the Sr-terminated SrZrO3(010) (orthorhombic perovskite structure)–Cu(111) interface was studied in ML-r2SCAN+rVV10 with HSE06 band edges, where its electron barrier height equals 2.11 eV.
Within ML-r2SCAN+rVV10 with HSE06 band edges, the ZnF2(110) (rutile structure)–Co(0001) interface is found to have an electron barrier height of 1.70 eV.
Within ML-r2SCAN+rVV10 with HSE06 band edges, the LaGaO3(100) (orthorhombic perovskite structure)–Sr(111) interface is found to have an electron barrier height of 1.27 eV.
Within ML-r2SCAN+rVV10 with HSE06 band edges, the Si2N2O(110) (sinoite structure)–Nb(110) interface is found to have an electron barrier height of 3.62 eV.
Cd(0001) on SiO2(111) (α-cristobalite structure) was studied in ML-r2SCAN+rVV10 with HSE06 band edges, where its electron barrier height equals 4.55 eV.
the YPO4(100) (zircon structure)–Co(0001) interface was studied in ML-r2SCAN+rVV10 with HSE06 band edges, where its electron barrier height equals 3.66 eV.
Within ML-r2SCAN+rVV10 with HSE06 band edges, the TiO2(101) (rutile structure)–La(111) interface is found to have an electron barrier height of 0.35 eV.
the NaF(001) (rock salt structure)–Sb(0001) interface was studied in ML-r2SCAN+rVV10 with HSE06 band edges, where its electron barrier height equals 4.76 eV.
Tl(0001) on Sr-ended SrZrO3(101) (orthorhombic perovskite structure) was studied in ML-r2SCAN+rVV10 with HSE06 band edges, where its electron barrier height equals 2.11 eV.
the La2O3(0001) (A-type sesquioxide structure)–Os(0001) interface was studied in ML-r2SCAN+rVV10 with HSE06 band edges, where its electron barrier height equals 2.53 eV.
Within ML-r2SCAN+rVV10 with HSE06 band edges, the In2O3(110) (bixbyite structure)–Mo(110) interface is found to have an electron barrier height of -0.58 eV.
Within ML-r2SCAN+rVV10 with HSE06 band edges, the Zr-terminated SrZrO3(101) (orthorhombic perovskite structure)–Ga(010) interface is found to have an electron barrier height of 1.84 eV.
TiN(001) on YF3(010) (β-YF3 structure) was studied in ML-r2SCAN+rVV10 with HSE06 band edges, where its electron barrier height equals 2.26 eV.
the AlN(10−10) (wurtzite structure)–La(001) interface was studied in ML-r2SCAN+rVV10 with HSE06 band edges, where its electron barrier height equals 2.44 eV.
Within ML-r2SCAN+rVV10 with HSE06 band edges, the MgF2(100) (rutile structure)–Cu(001) interface is found to have an electron barrier height of 2.56 eV.
Within ML-r2SCAN+rVV10 with HSE06 band edges, the CaF2(111) (fluorite structure)–Sn(100) interface is found to have an electron barrier height of 3.91 eV.